Estimates, from a fitted model

For each compound: ML-estimated shear modulus [GPa]; ML-estimated formation enthalpy [eV/atom]; ML-estimated θ_D [K]; ML-estimated hardness [GPa]
Nb0.05Ta0.95C0.994, 221, -0.74, 599, 18
Ca(HS)2, 11.6, -1.09, 283, 1.4
Ta0.8Nb0.2C0.98, 217, -0.74, 618, 17
Nb2AsB0.28C0.72, 117, -0.73, 486, 7.8
CeCd2 (P63/mmc), 23.2, -0.34, 181, 1.7
Mn2GeC, 76, -0.14, 457, 3.4
TiNb0.66VNi0.34, 41.2, -0.10, 327, 5.6
MnAlPt2, 63, -0.78, 267, 4.2
K2SrO2, 24.2, -2.02, 336, 1.6
BSSc2, 76, -1.43, 580, 8
Al0.8Ni0.15Co6.17W0.88, 102, -0.11, 460, 5.1
Rb9InSe6, 7.5, -1.26, 143, 0.69
KCoF4, 24.7, -2.52, 340, 2.4
Ba0.4Ca0.6SnO3, 93, -2.59, 531, 9
yttrium difluoride, 37.9, -3.74, 386, 5.0
Ag2Sn9Pd12, 33.5, -0.55, 218, 4.1
Ce2SbN, 36.6, -1.51, 241, 5.1
Gd2Sn2Ga2SrO11, 66, -2.75, 431, 9
Nd4V9O16, 82, -2.87, 499, 11
Si3Te, 25.5, -0.07, 282, 4.2
Sc3Nb6Fe7, 59, -0.14, 361, 8
Zr0.25Hf0.75MoFe (P6_3/mmc), 68, -0.21, 316, 9
TiC0.9215S0.0485, 185, -0.99, 912, 27
CrS2, 44.7, -0.76, 382, 5.9
TaSiGe, 133, -0.37, 471, 11
Zr6TeSn2, 52, -0.73, 259, 6.2
NdH2IO2, 21.5, -2.06, 250, 2.3
Eu2S3, 33.7, -2.18, 264, 2.9
VCrNi, 83, -0.11, 450, 5.1
phosphorus pentachloride, 4.45, -0.75, 160, 0.66
Zn2Ge, 36.2, -0.04, 321, 3.6
CrAsPd2, 33.9, -0.40, 212, 3.1